Properties predicted by machine learning for materials that may not exist (not simulated directly)

| compound | functional | remark | static dielectric constant |
|---|---|---|---|
| amorphous silver-silicon-arsenic-selenium (10 at.% Ag, 32 at.% Si, 12 at.% As and 46 at.% Se) | ML-r2SCAN meta-GGA | a learned potential made the glass | 11.2 |
| amorphous Hf71B19Si10 oxide | ML-r2SCAN meta-GGA | a learned potential made the glass | 14.1 |
| amorphous S69Zn12Ga10Ge9 oxide | ML-r2SCAN meta-GGA | a learned potential made the glass | 6.17 |
| amorphous Si75Hf25 oxide | ML-r2SCAN meta-GGA | a learned potential made the glass | 5.80 |
| amorphous Al48La46Zr6 oxide | ML-r2SCAN meta-GGA | a learned potential made the glass | 17.4 |
| amorphous As18Al21Se61 | ML-r2SCAN meta-GGA | a learned potential made the glass | 10.1 |
| a-Ti20.8Ga15.1O64.2 | ML-r2SCAN meta-GGA | a learned potential made the glass | 20.5 |
| a-Si25.2B5.9Al3.8O65 | ML-r2SCAN meta-GGA | a learned potential made the glass | 3.93 |